ML-r2SCAN+U+rVV10 gives TlFeAlF6 (C2, no. 5) a valence-band hole effective mass of 45 m_0.